Estimates for ideal, clean interfaces

P-6m2 MoC(11-20) on Fd-3m LuRh2(110) | estimated r²SCAN+rVV10 | work of separation per unit area 4.1 J m-2
Pd (111) in contact with C49-structured TiSi2 (111) | estimated r²SCAN+rVV10 (remark: this method has passed no lab check, and failed one on pairs that react) | interface separation energy 4.1 J m-2
NdSe (100)/ScAl3 (100) junction | estimated r²SCAN+rVV10 | work of separation per unit area 1.9 J m-2
LaLuO3 (111)/InAs (110) junction | estimated r²SCAN+rVV10 | work of separation per unit area 0.6 J m-2